Learned estimates of DFT results for known or invented materials (not first-principles results).

1. amorphous Ta13Se49Te38: ML-r2SCAN (remark: a learned potential made the glass) zero-frequency dielectric constant 22
2. Au2Pb on 6H-SiC(000-1): ML-r2SCAN specific interfacial energy 1.3 J/m2
3. Mg5N2S2 [C2/m]: ML-r²SCAN+rVV10 elastic shear modulus 49 GPa
4. In0.25Ga0.75As0.6875P0.3125/AlAs0.625Sb0.375 on GaAs(110): ML-HSE06 + spin-orbit coupling (remark: this method failed a lab check) ΔE_c (AlAs0.625Sb0.375 relative to In0.25Ga0.75As0.6875P0.3125) -0.1 eV